# Estimates from a network trained on simulations for known or invented materials

With ML-r²SCAN+rVV10, we obtain for TlIn2Ge (space group P4/mmm) a heat of formation of 0.14 eV per atom. With ML-HSE06+SOC, we obtain for the gallium arsenide/In0.5Al0.125Ga0.375P heterojunction, coherently strained to (110)-oriented GaAs (remark: this method failed a lab check) a band offset VBM(first layer) − VBM(second layer) of 0.53 eV. Calculations on Pm2Se3 (space group Pnma) (at 300 K) with ML-r2SCAN yield a lattice thermal conductivity κl in the absence of isotopic disorder of 2.25 W/(m K). With ML-r²SCAN+rVV10, we obtain for C34H31NO2 (space group P1) a rigidity modulus of 4.79 GPa. With ML-DD-RSH-CAM, we obtain for a N-site vacancy in Ca4MgGe2N6 (space group Fddd) (remark: further charges may be stable) a (+/0) donor level above the valence band of 2.86 eV. Calculations on ruthenium diphosphide (101) (Pnnm) grown on zinc sulfide (110) (F-43m) with ML-r²SCAN+rVV10 with HSE06 band edges yield a band offset VBM(film) − VBM(substrate) of 1.27 eV. Calculations on the indium phosphide/AlP0.25Sb0.75 heterojunction, coherently strained to (110)-oriented AlSb with ML-HSE06+SOC (remark: this method failed a lab check) yield a band offset CBM(second layer) − CBM(first layer) of 0.91 eV. Calculations on DyFeIn2 (space group Cmcm) with ML-r²SCAN, quasi-harmonic to first order yield an average linear CTE at 300 K (r2SCAN) of 14.8 ppm/K. With ML-r²SCAN, quasi-harmonic to first order, we obtain for KNb3O8 (space group Cmcm) an average linear CTE at 300 K (r2SCAN) of 8.3 ppm/K. With ML-PBEsol, we obtain for TaNiIrGa (space group I-4m2) a room-temperature resistivity of 50 μΩ cm. Calculations on Bi on O's site in Mg3TeO6 (space group R-3) (in the growth that favours it most) with ML-r²SCAN with HSE06 band edges (remark: further charges may be stable) yield a formation energy with the Fermi level at midgap of 6.11 eV. With ML-r2SCAN, we obtain for a neutral Ru-site vacancy in Li2RuSn (space group F-43m) (in the ruthenium-rich limit) an energy of formation of 0.16 eV.